Estimates for ideal, clean interfaces

With ML-predicted r2SCAN+rVV10, we obtain for Pbcn W2C(010) on I4/mcm Nb5Ge3(110) a work per unit area to separate the interface into two free surfaces of 5.11 J/m².